Estimated by a model fitted to DFT

We ran ML-estimated HSE on the C_O–Fe_i pair in m-ZrO2 (remark: shallow levels aren't counted) and found that its (4+/2+) transition level above the valence band is 2.51 eV.
We ran ML-HSE on the Ga_Si–Co_i pair in 4H-SiC and found that its binding energy of the complex ((Ga_Si–Co_i)^+ from Ga_Si^- + Co_i^2+, energy released on pairing) is 1.32 eV.
When a copper atom occupying a molybdenum lattice site complexed with interstitial vanadium in 2H-MoS2 (P63/mmc) is calculated with ML-predicted HSE (remark: shallow levels aren't counted), the (0/-) acceptor level above the valence band is 0.72 eV.
We ran surrogate HSE on Si on Sn's site next to Si on Sn's site in rutile SnO2 (P42/mnm) and found that its binding energy of the complex ((Si_Sn–Si_Sn)^0 from Si_Sn^0 + Si_Sn^0, energy released on pairing) is 0.27 eV.
When scandium diffusing interstitially in YF3 (yttrium fluoride) (Pnma) (orthorhombic, +3 charge state) is calculated with surrogate r²SCAN, the migration barrier is 2 eV.
When C on N's site next to W on Ga's site in wurtzite GaN (P63mc) is calculated with ML-estimated HSE, the binding energy of the complex (neutral pair from neutral constituents, energy released on pairing) is 3.16 eV.
When cobalt diffusing interstitially in TiO2 (titanium oxide) (I41/amd) (anatase, +1 charge state) is calculated with ML-predicted r²SCAN, the migration barrier is 0.83 eV.
When the C_O–Li_Be pair in wurtzite BeO is calculated with ML-estimated HSE (remark: shallow levels aren't counted), the (-/2-) double acceptor level above the valence band is 5.2 eV.
When Sb on Ge's site next to interstitial Ni in diamond-cubic Ge (Fd-3m) is calculated with ML-predicted HSE, the binding energy of the complex (EF at the VBM, energy released on pairing) is -0.07 eV.
When Te on O's site next to Ti on Al's site in θ-Al2O3 (C2/m) is calculated with ML-HSE (remark: shallow levels aren't counted), the (2+/+) double donor level above the valence band is 1.12 eV.
When the Cu_i–K_i pair in diamond cubic Si (Fd-3m) is calculated with ML-predicted HSE, the binding energy of the complex ((Cu_i–K_i)^2+ from Cu_i^+ + K_i^+, energy released on pairing) is -0.2 eV.
We ran ML-estimated HSE on S on P's site next to a vacancy of P in zinc-blende GaP (F-43m) and found that its binding energy of the complex ((S_P–Va_P)^0 from S_P^+ + Va_P^-, energy released on pairing) is 0.59 eV.
When carbon diffusing interstitially in Cu2O (copper oxide) (Pn-3m) (cuprite, +4 charge state) is calculated with surrogate r²SCAN, the migration barrier is 1.08 eV.
When C on O's site next to Ge on Ga's site in β-Ga2O3 (C2/m) is calculated with surrogate HSE, the binding energy of the complex (neutral pair from neutral constituents, energy released on pairing) is 1.39 eV.
When the Ge_Cd–Na_i pair in zinc-blende CdTe is calculated with ML-predicted HSE, the binding energy of the complex ((Ge_Cd–Na_i)^3+ from Ge_Cd^2+ + Na_i^+, energy released on pairing) is -0.62 eV.
When the Va_O–Cl_i pair in cubic Y2O3 is calculated with ML-predicted HSE, the binding energy of the complex (neutral pair from neutral constituents, energy released on pairing) is 2.62 eV.
We ran ML-predicted HSE on the As_O–Be_i pair in c-In2O3 and found that its binding energy of the complex (neutral pair from neutral constituents, energy released on pairing) is 1.9 eV.
We ran estimated HSE on the Sc_Hf–Y_Zr pair in ordered Hf0.5Zr0.5O2 (Pc) (long-range-ordered alloy) and found that its binding energy of the complex ((Sc_Hf–Y_Zr)^+ from Sc_Hf^+ + Y_Zr^0, energy released on pairing) is 0.93 eV.
We ran ML-estimated HSE on Mg on Si's site next to interstitial N in α-quartz SiO2 (P3221) (remark: shallow levels aren't counted) and found that its (2-/3-) triple acceptor level above the valence band is 5.88 eV.
When the Si_N–Cr_i pair in beta-Si3N4 is calculated with surrogate HSE (remark: shallow levels aren't counted), the (0/-) acceptor level above the valence band is 4.3 eV.
When the Se_O–F_i pair in baddeleyite-type HfO2 is calculated with ML-predicted HSE (remark: shallow levels aren't counted), the (+/-) transition level above the valence band is 2.48 eV.
We ran ML-estimated HSE on the F_As–Va_Al pair in zinc-blende AlAs (F-43m) and found that its binding energy of the complex (neutral pair from neutral constituents, energy released on pairing) is 2.97 eV.
We ran ML-HSE on the Ge_Ga–Va_Ga pair in zinc-blende GaAs (F-43m) and found that its binding energy of the complex ((Ge_Ga–Va_Ga)^2- from Ge_Ga^+ + Va_Ga^3-, energy released on pairing) is 0.92 eV.
We ran ML-predicted r²SCAN on silicon diffusing interstitially in GaSb (gallium antimonide) (F-43m) (zinc-blende, neutral) and found that its migration barrier is 0.57 eV.